Every entry in this file is a machine-learned estimate of what the listed functional would return, not a calculated or measured result. Some random noise has been added.

For reference, the ML-hybrid DFT (HSE06) binding energy (positive if they attract) (between neutral defects) for As on Hf's site next to interstitial Mn in monoclinic HfO2 (P21/c) is about 2.2 eV.
The short answer is that the ML-hybrid DFT (HSE06) binding energy (positive if they attract) (between neutral defects) for a complex of a substitutional Cr impurity at the Be site and a substitutional Cr impurity at the Be site in bromellite (BeO) is 2.0 eV.
System: Fe in an interstitial position paired with a vacancy on the Ga sublattice (Feᵢ–V_Ga) in CuAu-I ordered In₀.₅Ga₀.₅As (an ordered alloy); functional: ML-hybrid DFT (HSE06); binding energy E_b (neutral defects, isolated defects minus complex): 3.47 eV.
With ML-hybrid DFT (HSE06), the pairing energy (neutral pair from neutral constituents, energy cost of separating the pair) for a complex of a phosphorus monovacancy and a boron interstitial (V_P–B_i) in InP is 3.4 eV.
With the ML-hybrid DFT (HSE06) functional, the binding energy Eb (neutral defects, positive means attraction) for the Cr_i–Sb_C center in zinc blende SiC works out to 0.31 eV.
System: the C self-interstitial complexed with As replacing C in 3C-CSi (F-43m, cubic); functional: ML-hybrid DFT (HSE06); binding energy of the complex (positive means attraction) for neutral pair from neutral constituents: 1.0 eV.
For the v_O–Cu_i center in tetragonal strontium titanate (I4/mcm), we find the ML-hybrid DFT (HSE06) complex binding energy (energy cost of separating the pair) for neutral defects to be about 1.26 eV.
